Q: What does ML-DFT (r2SCAN) give for LaSc2Zn4 (Immm)?
A: The interband ε2 (0.5 eV) is 71.

Q: What does ML-DFT (r2SCAN) give for orthorhombic Rh₂Ru₄Fe₆Sc (Immm)?
A: The interband ε2 (0.5 eV) is 91.

Task: estimate the ML-DFT (r2SCAN) result for rhombohedral Cu₃Yb (R-3m).
Answer: interband ε2 (0.5 eV) 136

Task: estimate the ML-DFT (r2SCAN) result for trigonal ordered LaAgSn₀.₅Si₀.₅ (P3m1).
Answer: interband ε2 (0.5 eV) 4.3

Q: What does ML-DFT (r2SCAN) give for tetragonal Ni₂Eu₅As (I4/mcm)?
A: The interband ε2 (0.5 eV) is 44.

Task: estimate the ML-DFT (r2SCAN) result for Tm4Pd3Ge (Pmm2).
Answer: interband ε2 (0.5 eV) 58

Task: estimate the ML-DFT (r2SCAN) result for tetragonal GaHfCa (P4/nmm).
Answer: interband ε2 (0.5 eV) 20

Task: estimate the ML-DFT (r2SCAN) result for cubic AlAu₂Mg (Fm-3m).
Answer: interband ε2 (0.5 eV) 36

Q: What does ML-DFT (r2SCAN) give for orthorhombic InMo (Pnma)?
A: The interband ε2 (0.5 eV) is 35.

Task: estimate the ML-DFT (r2SCAN) result for AgIr5 (F-43m).
Answer: interband ε2 (0.5 eV) 192

Task: estimate the ML-DFT (r2SCAN) result for L21 InHfRh₂.
Answer: interband ε2 (0.5 eV) 21

Task: estimate the ML-DFT (r2SCAN) result for Ca3AgPd2 (P4/mmm).
Answer: interband ε2 (0.5 eV) 27